Approximate values from a learned model for real and hypothetical materials

Calculations on BaRaRh4O8 (P43212) with ML-r2SCAN shifted to the HSE06 gap yield a direct optical absorption coefficient α at λ = 589 nm of 0 per μm. With ML-r2SCAN shifted to the HSE06 gap + spin-orbit coupling, we obtain for FrPaPSN3 (Imm2, #44) a direct optical absorption coefficient α at λ = 589 nm of 0 per μm. With ML-r2SCAN+U shifted to the HSE06 gap, we obtain for In2TeWO8 (Cmmm, #65) a direct optical absorption coefficient α at λ = 589 nm of 0 per μm. With ML-r2SCAN+rVV10 shifted to the HSE06 gap, we obtain for Ba13In3Hg2Sb13 (Pnma, #62) a direct optical absorption coefficient α at λ = 589 nm of 23 per μm. With ML-r2SCAN+rVV10 shifted to the HSE06 gap, we obtain for RbPTeO2 (Immm, #71) a direct optical absorption coefficient α at λ = 589 nm of 0 per μm. Calculations on Na4SeO2N2 (Pbcm) with ML-r2SCAN shifted to the HSE06 gap yield a direct optical absorption coefficient α at λ = 589 nm of 0 per μm. With ML-r2SCAN+U shifted to the HSE06 gap, we obtain for Sr4CrTaO8 (Cmmm, #65) a direct optical absorption coefficient α at λ = 589 nm of 0 per μm. With ML-r2SCAN shifted to the HSE06 gap, we obtain for KNaLaF5 (C2/c, #15) a direct optical absorption coefficient α at λ = 589 nm of 0 per μm. With ML-r2SCAN+rVV10 shifted to the HSE06 gap, we obtain for C26H16N2O2 (P-1, #2) a direct optical absorption coefficient α at λ = 589 nm of 2 per μm. With ML-r2SCAN+rVV10 shifted to the HSE06 gap, we obtain for Mg6ZrS8 (Fm-3m, #225) a direct optical absorption coefficient α at λ = 589 nm of 0 per μm. Calculations on Ag4GeS5 (Pbcn) with ML-r2SCAN shifted to the HSE06 gap yield a direct optical absorption coefficient α at λ = 589 nm of 10 per μm. With ML-r2SCAN shifted to the HSE06 gap + spin-orbit coupling, we obtain for Li2PbGeO4 (Pmn21, #31) a direct optical absorption coefficient α at λ = 589 nm of 0 per μm. With ML-r2SCAN shifted to the HSE06 gap, we obtain for GaSbO4 (I-4, #82) a direct optical absorption coefficient α at λ = 589 nm of 0 per μm. With ML-r2SCAN+rVV10 shifted to the HSE06 gap, we obtain for C13H13BrO3Se (P-1, #2) a direct optical absorption coefficient α at λ = 589 nm of 0 per μm. Calculations on Sr2InO3Cl (P-421m, #113) with ML-r2SCAN shifted to the HSE06 gap yield a direct optical absorption coefficient α at λ = 589 nm of 0 per μm. Calculations on Ba2ZnPSb (P21/m, #11) with ML-r2SCAN+rVV10 shifted to the HSE06 gap yield a direct optical absorption coefficient α at λ = 589 nm of 22 per μm. With ML-r2SCAN shifted to the HSE06 gap, we obtain for KLiMgO2 (C2/m, #12) a direct optical absorption coefficient α at λ = 589 nm of 0 per μm. Calculations on Ca6As3P (P21/c) with ML-r2SCAN+rVV10 shifted to the HSE06 gap yield a direct optical absorption coefficient α at λ = 589 nm of 2 per μm. Calculations on Li2Mg22N7F25 (P4/mmm) with ML-r2SCAN shifted to the HSE06 gap yield a direct optical absorption coefficient α at λ = 589 nm of 0 per μm. Calculations on LaScIrO6 (P-31c, #163) with ML-r2SCAN shifted to the HSE06 gap yield a direct optical absorption coefficient α at λ = 589 nm of 0 per μm. With ML-r2SCAN+rVV10 shifted to the HSE06 gap, we obtain for C10H6N2O4 (P-1, #2) a direct optical absorption coefficient α at λ = 589 nm of 0 per μm. With ML-r2SCAN+rVV10 shifted to the HSE06 gap, we obtain for C14H13SnO2 (P-1, #2) a direct optical absorption coefficient α at λ = 589 nm of 0 per μm. Calculations on FrSr2Ta3O10 (P4/mmm, #123) with ML-r2SCAN shifted to the HSE06 gap yield a direct optical absorption coefficient α at λ = 589 nm of 0 per μm. With ML-r2SCAN+rVV10 shifted to the HSE06 gap, we obtain for Sn14H14PbN4O8 (P-1, #2) a direct optical absorption coefficient α at λ = 589 nm of 0 per μm. Calculations on SrBi2S4 (P1, #1) with ML-r2SCAN+rVV10 shifted to the HSE06 gap yield a direct optical absorption coefficient α at λ = 589 nm of 1 per μm. With ML-r2SCAN+rVV10 shifted to the HSE06 gap, we obtain for C16H19NO3Zr (P1, #1) a direct optical absorption coefficient α at λ = 589 nm of 0 per μm. With ML-r2SCAN shifted to the HSE06 gap, we obtain for LaGaZrO5 (C2/c) a direct optical absorption coefficient α at λ = 589 nm of 0 per μm. Calculations on AgGaP2S6 (P-31c, #163) with ML-r2SCAN+rVV10 shifted to the HSE06 gap yield a direct optical absorption coefficient α at λ = 589 nm of 0 per μm. With ML-r2SCAN shifted to the HSE06 gap, we obtain for FePoBi2O4F5 (C2/c) a direct optical absorption coefficient α at λ = 589 nm of 0 per μm. Calculations on MgMnGa4S8 (P-4, #81) with ML-r2SCAN+rVV10 shifted to the HSE06 gap yield a direct optical absorption coefficient α at λ = 589 nm of 0 per μm. With ML-r2SCAN+rVV10 shifted to the HSE06 gap, we obtain for FrLaMnS3 (Cmcm, #63) a direct optical absorption coefficient α at λ = 589 nm of 0 per μm. With ML-r2SCAN+rVV10 shifted to the HSE06 gap, we obtain for Cu2UF6 (P-31c, #163) a direct optical absorption coefficient α at λ = 589 nm of 0 per μm.